# Estimates from a network trained on simulations

| crystal | symmetry | case | method | remark | transition level above valence band (0/-1) [eV] |
|---|---|---|---|---|---|
| SrAg2(CO3)2 | Cc, monoclinic | strontium interstitial | ML-HSE06 | further charges may be stable | 2.81 |
| HfS3 | Cmcm, orthorhombic | arsenic dopant on a sulfur site | ML-DD-RSH-CAM | further charges may be stable | 1.44 |
| Ba4Sn3O10 | I4/mmm, tetragonal | potassium dopant on a barium site | ML-r2SCAN with HSE06 band edges | further charges may be stable | 0.71 |
| LaSiBO5 | P3_1, trigonal | phosphorus dopant on a silicon site | ML-HSE06 | further charges may be stable | 5.25 |
| BaMgBiF | P4/nmm, tetragonal | oxygen dopant on a bismuth site | ML-r2SCAN+rVV10 with HSE06 band edges | further charges may be stable | 1.41 |
| Ba2InO3Br | P4/nmm, tetragonal | bromine antisite on the barium site | ML-HSE06 | further charges may be stable | 1.08 |
| GeAs2 | Pbam | C on As's site | ML-r2SCAN+rVV10 with HSE06 band edges | further charges may be stable | 0.29 |
| Cu2CdSnTe4 | I-42m | Nb on Sn's site | ML-HSE06 | further charges may be stable | 0.62 |
| CsAlZnAg6S6 | C2/m, monoclinic | sulfur antisite on the silver site | ML-DD-RSH-CAM | further charges may be stable | 0.86 |
| GaCuO2 | P2_1/m, monoclinic | copper vacancy defect | ML-r2SCAN+rVV10 with HSE06 band edges | further charges may be stable | 0.12 |
| ordered Sr0.2Ca0.8O | C2/m, monoclinic | antimony dopant on an oxygen site | ML-r2SCAN with HSE06 band edges | further charges may be stable | 3.24 |
| InGa3N4 | P-43m | N on Ga's site | ML-r2SCAN with HSE06 band edges | further charges may be stable | 1.99 |
| Ba2InNbO6 | Fm-3m | W on Nb's site | ML-r2SCAN with HSE06 band edges | further charges may be stable | 4.45 |
| BaTiO3 | C2/c | K on Ba's site | ML-HSE06 | further charges may be stable | 0.71 |
| ordered Sr0.8Ca0.2O | I4/m, tetragonal | bromine dopant on an oxygen site | ML-r2SCAN with HSE06 band edges | further charges may be stable | 5.11 |
| BaVSe4 | Pc | Se vacancy | ML-DD-RSH-CAM | further charges may be stable | 1.28 |
| Rb4Ce3USe8 | R-3m, rhombohedral | nitrogen dopant on a selenium site | ML-DD-RSH-CAM | further charges may be stable | 1.24 |
| Ga2Se3 | Cc | Fe on Ga's site | ML-HSE06 | further charges may be stable | 0.69 |
| KMgF3 | Pm-3m, cubic | nickel dopant on a magnesium site | ML-DD-RSH-CAM | further charges may be stable | 9.34 |
| LiTaTeO6 | R3, rhombohedral | lithium interstitial | ML-HSE06 | further charges may be stable | 3.79 |
| ordered Sc2Se0.5S2.5 | C2/m, monoclinic | nitrogen dopant on a selenium site | ML-r2SCAN with HSE06 band edges | further charges may be stable | 0.10 |
| ZrSe3 | P2_1/m, monoclinic | bromine dopant on a selenium site | ML-r2SCAN+rVV10 with HSE06 band edges | further charges may be stable | 1.07 |
| AgCuZnSnSe4 | I-4 | F on Se's site | ML-r2SCAN+rVV10 with HSE06 band edges | further charges may be stable | 0.57 |
| SrZnPF | P4/nmm, tetragonal | cobalt dopant on a zinc site | ML-r2SCAN with HSE06 band edges | further charges may be stable | 1.05 |